ML estimates for known or invented materials

ML-DFT-r2SCAN run on film of WIr on AlN (10-10) finished: interface energy = 2.96 J/m²
ML-DFT-r2SCAN run on Ni in Rh at 500 K finished: Gibbs free energy of grain boundary segregation = -0.20 eV
ML-DFT-r2SCAN run on LiBaPd2As2 [P-3m1, no. 164], (01-12) surface finished: E_ads of CH3 (r2SCAN) = 0.73 eV
ML-r²SCAN+rVV10 run on Cs6OI4 [R-3c, no. 167] (remark: without LO-TO splitting) finished: highest optical phonon frequency at Γ = 236 cm⁻¹